# Properties predicted by machine learning for real and hypothetical materials (not calculations)

crystal & space group & functional & work function [eV] \\
\hline
orthorhombic V5Cr5P6 (011) & Amm2 & ML-r²SCAN & 4.2 \\
monoclinic Nb4CrC4 (011) & C2/m & ML-r²SCAN & 3.6 \\
monoclinic Sb6O (001) & C2/m & ML-r²SCAN & 4.4 \\
rhombohedral AlTiN (01-15) & R3m & ML-r²SCAN & 3.6 \\